Estimates, from a fitted model

Columns: ML-estimated fundamental gap [electron volts]; ML-estimated Young's modulus [GPa]; ML-estimated formation enthalpy [eV/atom]; ML-estimated volume per atom [Å³]; ML-estimated melting point [K]
Ba$_{3}$Y$_{2}$(PS$_{4}$)$_{4}$ (Pbcn) 3.38, 42.6, -1.38, 24.8, 1300
CuHgS$_{3}$Y 1.97, 64, -1.14, 21.3, 1300
TaIrPb 1.50, 173, -0.29, 20.1, 1800
FeCdGeSe$_{4}$ 1.54, 49.5, -0.46, 24.8, 1100
La$_{2}$V$_{2}$ClO$_{9}$ 3.38, 87, -2.91, 15.09, 1600
Sr$_{2}$CaSe$_{3}$ (Immm) 3.80, 75, -2.33, 28.8, 2100
Ag$_{2.8}$Na$_{4.2}$P$_{3}$S$_{11}$ 2.85, 31.6, -0.70, 22.0, 880
Ta$_{2}$SiTe$_{4}$ 0.23, 70, -0.47, 25.9, 1500